Estimates for ideal, clean interfaces

BaSnO3(100) [Pm-3m] deposited on SiSe2(010) [Ibam]; surrogate r²SCAN+rVV10; W_sep 0.4 J m-2
MoO2(10-1) [P21/c] deposited on Al(100) [Fm-3m]; surrogate r²SCAN+rVV10; W_sep 2.8 J m-2
P6/mmm FeSn(10-10) on F-43m BeTe(110); surrogate r²SCAN+rVV10 (remark: this method failed a lab check: work of separation); W_sep 0.7 J m-2
YSi(010) [Cmcm] deposited on Pt(110) [Fm-3m]; surrogate r²SCAN+rVV10; W_sep 5 J m-2
Sr3P2O8(0001) [R-3m] deposited on RuTe2(111) [Pa-3]; surrogate r²SCAN+rVV10; W_sep 0.4 J m-2
TiIr3(110) [Pm-3m] deposited on Pt3Si(10-1) [C2/m]; surrogate r²SCAN+rVV10; W_sep 4.5 J m-2
R3m GeTe(11-20) on P42/mnm ZnF2(101); surrogate r²SCAN+rVV10; W_sep 0.4 J m-2
GaSe(0001) [P63/mmc] deposited on CsICl2(01-12) [R-3m]; surrogate r²SCAN+rVV10; W_sep 0.2 J m-2
Fd-3m LiGa(100) on Pnma BiF3(010); surrogate r²SCAN+rVV10 (remark: this method failed a lab check: work of separation); W_sep 1 J m-2
ZnRh2O4(100) [Fd-3m] deposited on NaBr(100) [Fm-3m]; surrogate r²SCAN+rVV10; W_sep 1.1 J m-2
RuP2(101) [Pnnm] deposited on CrN(100) [Fm-3m]; surrogate r²SCAN+rVV10; W_sep 1.8 J m-2
Ba2Nb5O9(001) [P4/mmm] deposited on Ba3P4(100) [Fdd2]; surrogate r²SCAN+rVV10 (remark: this method failed a lab check: work of separation); W_sep 0.9 J m-2